Estimates, from a fitted model

Columns: ML-estimated highest phonon frequency [wavenumbers]; ML-estimated average atomic volume [Å³]
CaHo2NiO5, 761, 12.3
DyBi2BrS4, 288, 25
Ca0.25Cd0.75F2, 384, 13.1
Nb4Sr3Te16, 234, 31
Rb2KBiBr6, 177, 38
Rb3Ba2HgIO8, 648, 18.7
MnH2PbO4, 2003, 11.3
SnEuF4, 426, 16.2
TiSeO4, 936, 13.2
Eu3TmAlO6 [R-3c, No. 167], 620, 14.3
Cs2As3, 276, 39
Sr3Sb2O, 353, 29
K4HPt2Br13, 500, 29
Ir2Pb2S7, 400, 20
Sr2CaOsO6, 768, 13.6
CsN, 1301, 31
NaTiPSe, 395, 21
CoPSe3, 496, 21
TiFeBi0.65Sm0.35MgO6, 749, 11.3
Tl0.62K0.38TeCl5 [Pbcm], 322, 30
InRu6, 261, 14.5
Sm3Si2C2, 701, 18.9
K2Tl2SnCl12, 332, 29
zinc indate, 620, 12.6
Li2Ag4Fe2O5, 621, 12.5
B3S4, 1062, 19.1
Sr2Fe0.2Ni0.8TeO6, 755, 12.4
Sc0.8Yb0.2H2, 1370, 9.7
Si2Pb2S3O7, 1000, 16.3
CsNaSi4O9, 1208, 14.1
K2Pt4Si2Pd11, 324, 16.1
Na7Sc7Ni2F32, 578, 12.8